# Properties predicted by machine learning for known or invented materials (not first-principles results)

Calculations on CuF2 (space group Pbca, No. 61) with ML-r2SCAN meta-GGA (remark: without LO-TO splitting) yield a maximum zone-center phonon frequency (no LO-TO splitting) of 535 cm-1. With ML-r²SCAN+rVV10, we obtain for HgRbScTe3 (space group Cmcm, No. 63) (remark: without LO-TO splitting) a maximum zone-center phonon frequency (no LO-TO splitting) of 205 cm-1. With ML-r2SCAN meta-GGA, we obtain for Hf4Mg7N10 (space group P1, No. 1) (remark: without LO-TO splitting) a maximum zone-center phonon frequency (no LO-TO splitting) of 735 cm-1. Calculations on BiGa2RuO8 (space group Cmmm) with ML-r2SCAN meta-GGA (remark: without LO-TO splitting) yield a maximum zone-center phonon frequency (no LO-TO splitting) of 768 cm-1. With ML-r2SCAN meta-GGA, we obtain for GaNbNi2Sn2 (space group R3m) (remark: without LO-TO splitting) a maximum zone-center phonon frequency (no LO-TO splitting) of 255 cm-1. Calculations on B3HoLi6O9 (space group P-1, No. 2) with ML-r2SCAN meta-GGA (remark: without LO-TO splitting) yield a maximum zone-center phonon frequency (no LO-TO splitting) of 1370 cm-1. Calculations on FeCoBi (space group F-43m) with ML-r2SCAN meta-GGA (remark: without LO-TO splitting) yield a maximum zone-center phonon frequency (no LO-TO splitting) of 221 cm-1. With ML-r2SCAN meta-GGA, we obtain for C20H12Br2N2 (space group P1, No. 1) (remark: without LO-TO splitting) a maximum zone-center phonon frequency (no LO-TO splitting) of 3156 cm-1.